1. Cu$_2$Zn$_3$Al in Fddd: ML-DFT-r2SCAN incompressibility 120 GPa
2. bilayer of Na$_2$MgSe$_2$O$_6$(H$_2$O)$_2$: ML-r²SCAN+rVV10 (remark: this method failed a lab check) work of adhesion (W$_{ad}$) 0.363 J/m^2
3. non-crystalline iron-cobalt-boron-carbon (59 at.% Fe, 17 at.% Co, 16 at.% B and 8 at.% C): ML-DFT-r2SCAN (remark: a learned potential made the glass; the modulus is about 15% above a fully relaxed glass's) Young's modulus E 180 GPa
4. ZnNiMnF6 in P-31c, (10-12) surface, from the bulk band edges: ML-DFT-HSE06 ionization energy 7.93 eV
5. La$_2$AuGa$_3$ in Fmmm, neutral Au vacancy (VAu), Au-rich: ML-DFT-r2SCAN formation energy 2.12 eV
6. CdC2N2H10Cl4 in P21/c, C vacancy: an ML model of the study of a defect (r²SCAN+rVV10, against HSE06's band edges) (remark: further charges may be stable) defect formation energy (DFE) with E$_F$ at the center of the band gap, under defect-favoring growth conditions 1.84 eV
7. MgSn$_2$O$_5$ in Cmcm, substitutional Al on the Sn site (AlSn): ML-DFT-HSE06 (remark: further charges may be stable) transition level ε(-1/0) measured from the VBM 1.31 eV
8. Cu$_2$In$_3$Al$_9$ in Immm: ML-DFT-r2SCAN predicted bandgap 0.00 eV
9. tritin tetroxide in C2/m: ML-r²SCAN+U incompressibility 41.5 GPa
10. (Si$_{0.64}$Hf$_{0.24}$Sn$_{0.12}$)O$_2$ glass: ML-r²SCAN+rVV10 (remark: a learned potential made the glass) energy of formation -2.95 eV per atom
11. Cs$_2$Po$_2$O$_5$ in C2/m, (001)-oriented surface: ML-r²SCAN+rVV10 ionization energy 4.25 eV
12. Ti$_{17.6}$Al$_{10.9}$Hf$_{6.7}$O$_{64.9}$ glass: ML-r²SCAN with HSE06's shift (remark: a learned potential made the glass; this method failed a lab check) predicted optical band gap E$_g$ from the Tauc plot 4.19 eV